RaPb$_{4}$S$_{5}$ (No. 71) was studied in ML-r²SCAN+rVV10, where its electron effective mass equals 0.273 m_e.
Ti$_{2}$Al$_{2}$Ga$_{4}$Ge$_{4}$Mo$_{3}$O$_{30}$ (No. 62) was studied in ML-DFT-r2SCAN, where its electron effective mass equals 6.3 m_e.
NaBH10C12O2F2 (Pm) was studied in ML-r²SCAN+rVV10, where its electron effective mass equals 3.1 m_e.
Within ML-DFT-r2SCAN, Rb3Tl3HgF8 (R-3m) is found to have an electron effective mass of 0.88 m_e.
Within ML-DFT-r2SCAN, AgZr$_{2}$(VO$_{4}$)$_{3}$ (No. 167) is found to have an electron effective mass of 2.50 m_e.
CaAl$_{2}$SnO$_{6}$ (No. 14) was studied in ML-DFT-r2SCAN, where its electron effective mass equals 0.43 m_e.
Within ML-r²SCAN+rVV10, C$_{21}$H$_{15}$ClSe$_{2}$S (No. 2) is found to have an electron effective mass of 4.8 m_e.
Within ML-r²SCAN+rVV10, NaKAs$_{2}$P (No. 69) is found to have an electron effective mass of 0.43 m_e.
Within ML-r²SCAN+rVV10, K3CePu2Te6 (C2/m) is found to have an electron effective mass of 23.8 m_e.
TlBaSbO$_{4}$ (No. 111) was studied in ML-DFT-r2SCAN, where its electron effective mass equals 0.70 m_e.
Within ML-r²SCAN+rVV10, CsRbLi2In4Te8 (I4/mmm) is found to have an electron effective mass of 0.31 m_e.
Rb$_{2}$KAlF$_{6}$ (No. 12) was studied in ML-DFT-r2SCAN, where its electron effective mass equals 0.52 m_e.